Calculated results with some random noise added

Q: What does approximate HSE06 give for a nearest-neighbor pair of Sc replacing a Hf atom and a La_Hf substitution in polar orthorhombic HfO2 (remark: the host may rearrange around La_Hf–Sc_Hf(0))?
A: The 0/-2 ionization level above the VBM is 0.95 eV.